# Approximate values from a learned model for known or invented materials (not first-principles results)

When interstitial lanthanum in LaYS3 (C2/m, monoclinic) (at the allowed chemical potentials that minimize its formation energy) is calculated with ML-r²SCAN+rVV10 with HSE06 band edges (remark: further charges may be stable), the formation energy with the Fermi level at midgap is -0.36 eV.